Compound, Space group, Method, γ_surf [J m-2]
WTeO6(10-11) surface, "R-3, rhombohedral", ML-DFT (r2SCAN), 1.17
TaSc(111) surface, "Pm-3m, cubic", ML-DFT (r2SCAN), 1.77